Values estimated by a neural network for possibly hypothetical materials (not simulated directly)

crystal & symmetry & case & theory & remark & result \\
\hline
hexaindium heptasulfide (In$_6$S$_7$) & P2$_1$/m & nitrogen atom occupying a sulfur lattice site ($\mathrm{N_{S}}$), optimal growth conditions for forming the defect & ML-r2SCAN+rVV10 with HSE06 band edges & further charges may be stable & formation energy with Fermi level at valence band top (charge 0) 2.58 eV \\
V$_{12}$RhAl$_3$ intermetallic & Pmmm & - & ML-r²SCAN & - & transverse sound speed 3.46 km/s \\
Ca$_2$HfSiSe$_6$ & P6$_3$/mmc & - & ML-r²SCAN & - & Poisson ratio 0.334 \\
Cs$_2$KMn(ON)$_6$ & P2$_1$/c & - & ML-r²SCAN & - & vibrational free energy (200 K) 58.2 meV/atom \\